# Predictions of a model fitted to DFT for real and hypothetical materials

Crystal & Symmetry & System & Functional & Remark & Result \\
\hline
CeAsS₂ & C2, #5 & - & ML-r²SCAN+rVV10 & - & G-modulus 25 GPa \\
SrCuO₂ & R3, #146 & - & ML-r²SCAN+U & - & effective mass of holes 6 m₀ \\
a-Ge–Y–O–N (29.9 at.% Ge, 5.7 at.% Y, 56.7 at.% O and 7.7 at.% N) & - & - & ML-r²SCAN & a learned potential made the glass & predicted Eg including tail states 3.1 eV \\
InSe monolayer supported on As(011̄2) & - & - & ML-r²SCAN+rVV10 with HSE06 band edges & this method failed a lab check & electron injection barrier 0.4 eV \\
NaNb0.25Sb0.75O3/La0.5Y0.5Al0.25Sc0.75O3 on SrTiO3(001) & - & - & an ML model of a dielectric-dependent hybrid + SOC & this method failed a lab check & valence band discontinuity ΔEv (positive if higher in NaNb₀.₂₅Sb₀.₇₅O₃) -0.7 eV \\
In0.125Al0.1875Ga0.6875As0.1875Sb0.8125/Zn0.1875Mg0.8125Se on MgS0.5Se0.5(110) & - & - & ML-HSE06 + SOC & this method failed a lab check & conduction band discontinuity ΔEc (positive if higher in Zn₀.₁₈₇₅Mg₀.₈₁₂₅Se) 0.2 eV \\
Ce₆ZnSi₂S₁₄ & P3, #143 & - & ML-r²SCAN & - & electron effective mass 12 m₀ \\
Mg2SiO4 & Fd-3m & Cl on O's site & ML-r²SCAN with HSE06 band edges & further charges may be stable & E(+/0) - E_VBM 5.9 eV \\
PbTiO₄ & P2/c, #13 & neutral point defect Va(O), oxygen-rich environment & ML-r²SCAN & - & energy of formation 1.9 eV \\
interface between Cd₃Ta and a-ZrO₂ & - & - & ML-r²SCAN & a learned potential made the glass & unrelaxed W_sep 0.8 J/m² \\
Cs₃NaF₄ & R3̄c, #167 & - & ML-r²SCAN+rVV10 & - & G-modulus 12 GPa \\
a-Si–Ta–Al–Y–O–N (15.7 at.% Si, 13.9 at.% Ta, 4.6 at.% Al, 1.4 at.% Y, 41.8 at.% O and 22.5 at.% N) & - & - & ML-r²SCAN & a learned potential made the glass & predicted Eg including tail states 2.6 eV \\